orthorhombic Bi2SnO5 (No. 62) / ML-r2SCAN / isotope-pure κph at T = 300 K, averaged over directions (BTE, r2SCAN) 1.76 W/mK